Machine-learning estimates, not calculations

Crystal  Symmetry  System  Method  Result
zinc-blende indium(III) phosphide  F-43m, cubic  Li_In-Be_In  ML-predicted HSE06  association energy for (Be_In–Li_In)^1- formed from Be_In^1- + Li_In^0 (isolated defects minus complex) 0.3 eV
wurtzite gallium(III) nitride  -  Lu_Ga-Be_Ga  ML-estimated HSE06  association energy for (Be_Ga–Lu_Ga)^0 formed from Be_Ga^0 + Lu_Ga^0 (isolated defects minus complex) 0.31 eV